# A fitted model's guesses for possibly hypothetical materials

We ran ML-r2SCAN on Be2PO3N (P21/m, #11) and found that its ΔEf is -2.25 eV/atom.

When amorphous Zr55Fe25Hf20 oxide is calculated with ML-r2SCAN (remark: a learned potential made the glass), the static relative permittivity εr is 21.3.

When the (111) HfGdKO4 surface (Cmcm, #63) is calculated with ML-r2SCAN, the surface energy σ is 0.95 J/m2.

When ordered Ba0.75Sr2.25YO4F (P422, #89) is calculated with ML-HSE06, the predicted band gap is 5.00 eV.

We ran ML-r2SCAN on InSr2BaO4Cl (I4/mcm, #140) and found that its G-modulus is 42.0 GPa.

We ran ML-r2SCAN on MoCu2O4 (C2/c) (at 300 K) and found that its isotope-pure lattice thermal conductivity (LTC) is 2.69 W/mK.

We ran ML-r2SCAN on the (110) Au2PtSc8 surface (C2/m, #12) and found that its vacuum work function is 3.20 eV.

We ran ML-r2SCAN on Sc4Mn3Cu3Si4Ni2 (P2/c) and found that its K0 is 116 GPa.

When the (110) Ag33Al4Th3Sr20 surface (Cmmm, #65) is calculated with ML-r2SCAN+rVV10, the surface energy σ is 0.77 J/m2.

When F-43m CdSe(111)A on Cmc21 Ge2ON2(110) is calculated with ML-r2SCAN+rVV10 with HSE06 band edges, the valence band offset (film relative to the substrate) is 1.43 eV.

We ran ML-r2SCAN with HSE06 band edges on Cl on O's site in SrZn2O3 (Immm) (in the growth that favours it most) (remark: further charges may be stable) and found that its defect formation energy at mid-gap is 1.44 eV.

When Ta2CoPdCu2In2 (P-4m2) is calculated with ML-r2SCAN, the K0 is 171 GPa.